Surrogate-model predictions

{"formula": "HfO2", "sg": "Pca21, No. 29", "case": "complex of a scandium substitutional on hafnium and a tin substitutional on hafnium (Sc_{Hf}–Sn_{Hf})", "xc": "ML-estimated HSE06", "binding energy E_b for Fermi level at the host's own trapped hole's level (> 0 is attractive) [eV]": 0.08}
{"formula": "4H-SiC", "sg": "P63mc", "case": "B on C's site next to interstitial N", "xc": "estimated HSE06", "binding energy E_b for neutral pair from neutral constituents (> 0 is attractive) [eV]": 2.21}